# ML estimates for real and hypothetical materials (not calculations)

When the Al(Mg) defect in strontium magnesium nitride (SrMg₂N₂) (space group #164) is calculated with ML-DD-RSH-CAM (remark: further charges may be stable), the (0/+1) level relative to the valence band maximum is 3.4 eV.